crystal & symmetry & system & method & remark & result \\
\hline
Na2TaNbO6 & R3 & Ta vacancy, in the growth that favours it most & ML-r2SCAN with HSE06 band edges & further charges may be stable & formation energy with Fermi level in mid gap 5.6 eV \\
cubic aluminum arsenide (AlAs) & F$\bar{4}$3m & point defect N$_{As}$, growth conditions giving the lowest defect formation energy & ML-r2SCAN with HSE06 band edges & further charges may be stable & formation energy with Fermi level in mid gap 2.1 eV \\
Cd7ZnTe8 & F-43m & In on Cd's site & an ML model of the study of a defect (r2SCAN+rVV10, against HSE06's band edges) & further charges may be stable & defect's formation energy in mid-gap, under the growth that favours it -0.1 eV \\
orthorhombic Al$_{4}$S$_{7}$Sn & Pmn2$_{1}$ & point defect v$_{S}$, growth conditions giving the lowest defect formation energy & ML-r2SCAN with HSE06 band edges & further charges may be stable & formation energy with Fermi level in mid gap 1.9 eV \\